# Predictions of a model fitted to DFT for real and hypothetical materials (not simulated directly)

ML-r2SCAN run on Sc3Co2Ge3 (#63) finished: vibrational free energy at 200 K = 17 meV per atom
ML-r2SCAN run on AgLaO2 (R-3m) finished: vibrational free energy at 200 K = 21 meV per atom
ML-r2SCAN run on SAu2In (#5) finished: vibrational free energy at 200 K = -17 meV per atom
ML-r²SCAN+U run on In2NiPdO6 (#14) finished: vibrational free energy at 200 K = 55 meV per atom
ML-r²SCAN+U run on Ba2TiSn2O8 (#12) finished: vibrational free energy at 200 K = 47 meV per atom
ML-r2SCAN run on EuCoOTe (P63mc) finished: vibrational free energy at 200 K = 7 meV per atom
ML-r2SCAN run on ScNb2Al4 (#139) finished: vibrational free energy at 200 K = 30 meV per atom
ML-r2SCAN run on ErTiBe2SnS3F9 (#2) finished: vibrational free energy at 200 K = 46 meV per atom
ML-r²SCAN+rVV10 run on Zn8TeSe2S5 (#111) finished: vibrational free energy at 200 K = 12 meV per atom
ML-r²SCAN+rVV10 run on Au3NbTe4 (#215) finished: vibrational free energy at 200 K = -19 meV per atom
ML-r2SCAN run on ScMnRe4Si2SbP4 (F-43m) finished: vibrational free energy at 200 K = 29 meV per atom
ML-r²SCAN+rVV10 run on RbEuSiS4 (Pbam) finished: vibrational free energy at 200 K = 13 meV per atom
ML-r2SCAN run on YAuSn (#186) finished: vibrational free energy at 200 K = -14 meV per atom
ML-r2SCAN run on LiHg2GaS4 (#31) finished: vibrational free energy at 200 K = 9 meV per atom
ML-r2SCAN run on MgZr3N (#47) finished: vibrational free energy at 200 K = 27 meV per atom
ML-r2SCAN run on SrB2S4 (#14) finished: vibrational free energy at 200 K = 51 meV per atom